We used a machine-learned model to estimate what the named method would give for every value below; these are not calculations or measurements. Some random noise has been added.

The entry for a single Co interstitial trapped by a dopant-vacancy complex of composition Se4V in Ge records the surrogate HSE06 interstitial binding energy (relative to the existing neutral cluster and a distant neutral interstitial, positive if bound) as 1.5 eV.
Question: For rock salt-type TiN(001) coated with Au(111), with Mn at 1 monolayer coverage at the boundary (remark: this method has passed no lab check, and failed one on pairs that react), what is the work of separation (relaxed separated slabs minus the joined interface, per unit area, with the impurity on its preferred side) in surrogate r2SCAN+rVV10? Answer: about 3.6 J/m2.
For the S_i defect at the Si(001) face beneath a layer of amorphous Al0.6Ti0.4O1.7 (remark: an idealized interface; a learned potential made the glass), the interfacial segregation energy at the surrogate r2SCAN level of theory is -1.80 eV.
We consider Pd(111) on HfO2(111) (baddeleyite structure) with 9.2 S atoms per square nanometre trapped beneath the film (remark: not checked against measurements), for which the surrogate r2SCAN work of separation (relaxed, with the impurity staying on whichever surface gives the lower energy) is 0.0 J/m2.
According to surrogate r2SCAN, the relaxed work of separation (cost per unit area of detaching the film, with the impurity on the more favourable face) for the CuAu(101)-on-TiSi2(010) (C49 structure) interface carrying F impurities at 3.2e14 cm⁻² (remark: not checked against measurements) equals about 0.8 J/m2.
Evaluating the work of separation (relaxed, with the impurity staying on whichever surface gives the lower energy) for the Cu(111)/LaGaO3(100) (orthorhombic perovskite structure) stack with B at 10.9 atoms per nm² between the layers (remark: not checked against measurements) with surrogate r2SCAN gives 1.56 J/m2.
